| formula | space group | functional | work function Φ [eV] |
|---|---|---|---|
| Mn4Nb2Au3 (10-10) | P-3m1 | ML-r²SCAN | 4.18 |